Values estimated by a neural network for known or invented materials.

Q: What does ML-HSE give for MgThGe3O9 [R-3]?
A: The ε_inf is 3.70.

Q: What does ML-r²SCAN+U and HSE06 give for Ho3B7O14 [Cc]?
A: The ε_inf is 3.25.

Task: estimate the ML-HSE result for K3Ca2UO6 [C2/m].
Answer: ε_inf 3.19

Q: What does ML-r²SCAN give for MnGa2S4 [I-4]?
A: The r2SCAN electronic dielectric constant is 5.35.

Task: estimate the ML-HSE result for AlSiAs [R3m].
Answer: ε_inf 9.4

Q: What does ML-r²SCAN and r²SCAN+rVV10 give for Al16In7SbAs24 [P-1]?
A: The ε_inf is 10.0.

Q: What does ML-HSE give for Cs2MoOCl5 [Cmcm]?
A: The ε_inf is 2.92.

Task: estimate the ML-r²SCAN result for K5Zn3Ge2As5 [P4/nmm].
Answer: r2SCAN electronic dielectric constant 8.7